Estimates, from a fitted model

# ML-estimated hardness [GPa]; ML-estimated bulk modulus B [gigapascals]; ML-estimated maximum zone-centre phonon frequency [cm⁻¹]; ML-estimated volume per atom [Å³/atom]; ML-estimated Young's modulus [GPa]
DySn₅Sb₉PtRh₃ is 4.1 90 220 23.9 106
W₂TiAlC₁.₈₄N₀.₁₆ is 6.6 250 730 11.98 322
Li₂RuCl₆ is 1.2 19 390 21.2 25.1
CoSbSe is 9 110 290 18.25 181
FeInIrPt is 3.8 210 200 15.42 152
NaMg₂S₄ is 1.8 38 440 20.9 50.0
Na₃FeCl₆ is 1.0 22 310 23.6 24.3
Ta₀.₃₅V₀.₆₅C is 32 300 720 9.92 489